At the ML-HSE06 level, Si on Al's site in Sr2GaAlSe5 (Cmc21) (remark: further charges may be stable) shows a (1+/0) defect level above the top of the valence band of 1.25 eV.

At the ML-DD-RSH-CAM level, interstitial H in Sr3BeO4 (R-3c) (remark: further charges may be stable) shows a (1+/0) defect level above the top of the valence band of 4.70 eV.

At the ML-HSE06 level, the copper vacancy (V_Cu) in orthorhombic InCuBa2S4 (Pna21, no. 33) (remark: further charges may be stable) shows a (1+/0) defect level above the top of the valence band of 0.15 eV.

According to ML-HSE06, O vacancy in Cs2Sr(SeO3)2 (R-3m) (remark: further charges may be stable) has a (1+/0) defect level above the top of the valence band of 2.20 eV.

According to ML-HSE06, O on V's site in Ag5GeVO7 (P21) (remark: further charges may be stable) has a (1+/0) defect level above the top of the valence band of 0.39 eV.

According to ML-HSE06, Ba on K's site in KBiS2 (R-3m) (remark: further charges may be stable) has a (1+/0) defect level above the top of the valence band of 2.14 eV.

According to ML-DD-RSH-CAM, hydrogen at an interstitial site (H_i) in orthorhombic RhSbS3 (Pnma, no. 62) (remark: further charges may be stable) has a (1+/0) defect level above the top of the valence band of 1.06 eV.

At the ML-HSE06 level, thulium at the magnesium position (Tm_Mg) in orthorhombic magnesium selenite (MgSeO3) (Pnma, no. 62) (remark: further charges may be stable; 4f levels left out) shows a (1+/0) defect level above the top of the valence band of 3.68 eV.